Surrogate-model predictions

| formula | space group | system | method | migration barrier [eV] |
|---|---|---|---|---|
| hexagonal La₂O₃ | P3̄m1, No. 164 | vanadium interstitial migration, singly positive | ML-predicted r2SCAN | 1.35 |
| orthorhombic NiSi | Pnma, No. 62 | ruthenium–vacancy pair moving on the silicon sublattice | estimated r2SCAN | 1.72 |
| zinc-blende BAs | F4̄3m, No. 216 | germanium–vacancy pair moving on the boron sublattice, net charge 0 | ML-r2SCAN | 3.89 |
| zinc-blende CdTe | F4̄3m, No. 216 | sulfur–vacancy pair moving on the tellurium sublattice, net charge 0 | ML-r2SCAN | 1.82 |
| monoclinic HfO₂ | P2₁/c, No. 14 | phosphorus–vacancy pair moving on the oxygen sublattice, singly negative | surrogate r2SCAN | 3.11 |
| diamond-cubic Si | Fd3̄m, No. 227 | gallium–vacancy pair moving on the silicon sublattice, doubly negative | surrogate r2SCAN | 1.21 |
| garnet Y₃Al₅O₁₂ | Ia3̄d, No. 230 | zirconium interstitial migration, net charge +4 | surrogate HSE06 | 1.74 |
| ZnO | P63mc | Sn migration by the interstitial mechanism, wurtzite, charge 0 | ML-HSE06 | 1 |
| wurtzite AlN | P6₃mc, No. 186 | silver interstitial migration, net charge 0 | ML-estimated r2SCAN | 0.62 |
| Y2O3 | Ia-3 | B migration by the interstitial mechanism, bixbyite, charge +1 | estimated r2SCAN | 1.4 |
| bulk 2H-WSe₂ | P6₃/mmc, No. 194 | gallium interstitial migration, singly negative | ML-predicted r2SCAN | 1.36 |
| 4H-SiC | P6₃mc, No. 186 | cobalt interstitial migration, doubly positive | ML-estimated r2SCAN | 2.25 |